Approximate values from a learned model for real and hypothetical materials.

Calculations on La<sub>2</sub>CuYTe<sub>5</sub> (space group Cmc2<sub>1</sub>, no. 36) with ML-r²SCAN+rVV10 yield an electron effective mass of 0.48 m_0. With an ML model of the study of a defect (r²SCAN+rVV10, against HSE06's band edges), we obtain for the H<sub>i</sub> defect in BiSbTe<sub>3</sub> (space group R3m, no. 160) (remark: further charges may be stable) a defect formation energy at mid-gap under the most favorable growth conditions of 1.59 eV. Calculations on a-Lu<sub>2</sub>Hf<sub>2</sub>O<sub>7</sub> on top of ML WSe<sub>2</sub> with ML-r²SCAN with hybrid band edges (remark: a learned potential made the glass; this method failed a lab check) yield a ΔE<sub>c</sub> (insulator minus the semiconductor) of 2.12 eV. With ML-hybrid DFT (HSE06), we obtain for NaAlTi<sub>2</sub>O<sub>6</sub>(110) surface (space group C2/c, no. 15) (from the bulk band edges) an IP of 8.31 eV. Calculations on SrCoF<sub>5</sub> (space group Pnma, no. 62) with ML-hybrid DFT (HSE06) yield an estimated bandgap energy of 4.20 eV. Calculations on V-terminated V<sub>2</sub>AlC (0001) (211 MAX structure) with a Ti (0001) overlayer with ML-r²SCAN+rVV10 (remark: this method failed a lab check) yield a work of separation W<sub>sep</sub> of 4.88 J/m^2. Calculations on Y<sub>2</sub>GeSe (space group R-3m, no. 166) with ML-r²SCAN+rVV10 yield a compression modulus of 72 GPa. With ML-r²SCAN+rVV10, we obtain for glassy 65.9SnO<sub>2</sub>–22.3WO<sub>3</sub>–6.7Ta<sub>2</sub>O<sub>5</sub>–5In<sub>2</sub>O<sub>3</sub> (mol%) (remark: a learned potential made the glass) a modulus of elasticity of 99 GPa. With ML-hybrid DFT (HSE06), we obtain for LuBiO4 (space group P4212) an estimated bandgap energy of 2.05 eV. With ML-DFT (r2SCAN), we obtain for Y<sub>2</sub>N<sub>3</sub>(0001) surface (space group P-3m1, no. 164) a workfunction of 4.27 eV. With ML-r²SCAN+rVV10, we obtain for glassy 44.3Ta<sub>2</sub>O<sub>5</sub>–47.3SiO<sub>2</sub>–8.4Nb<sub>2</sub>O<sub>5</sub> (mol%) (remark: a learned potential made the glass) a modulus of elasticity of 78 GPa. With an ML model of a dielectric-dependent hybrid with spin–orbit coupling, we obtain for the interface of AgTaO<sub>3</sub> with PbHf<sub>x</sub>Ge<sub>1−x</sub>O<sub>3</sub> (x = 0.25), pseudomorphic on CaTiO<sub>3</sub>(001) (remark: this method failed a lab check) a conduction band discontinuity ΔE<sub>c</sub> (positive if higher in the second layer) of 0.13 eV. Calculations on Rb<sub>3</sub>LaBi<sub>2</sub>Se<sub>6</sub> (space group C2/m, no. 12) with ML-r²SCAN+rVV10 yield an estimated bandgap energy of 2.37 eV. With ML-DFT (r2SCAN), we obtain for TbSH (space group P4/nmm) a low-frequency dielectric constant of 16.0. With ML-r²SCAN+rVV10 with HSE06 band edges, we obtain for RbIO<sub>3</sub> (11-20) on a RbSmS<sub>2</sub> (10-11) substrate (remark: 4f levels left out) a valence band discontinuity ΔE<sub>v</sub> (positive if higher in the film) of -1.37 eV. Calculations on amorphous Ta58La42 oxynitride with 77% N with ML-r²SCAN+rVV10 (remark: a learned potential made the glass) yield a volumetric mass density of 8.10 g/cc.